Learned estimates of DFT results (not calculations).

olivine LiScGeO₄ by ML-r2SCAN+rVV10 => conduction-band effective mass 0.6 mₑ